compound, space group, functional, result
Rb2LiVO4, #12, ML-r2SCAN, clamped-ion permittivity ε∞ computed with the r2SCAN functional 2.76
GaBi3O6, #9, ML-r2SCAN, clamped-ion permittivity ε∞ computed with the r2SCAN functional 5.36
Zn3Al2N4, #15, ML-r2SCAN, electronic contribution to the dielectric constant 5.63
CdBe2S3, #43, ML-r2SCAN, electronic contribution to the dielectric constant 5.26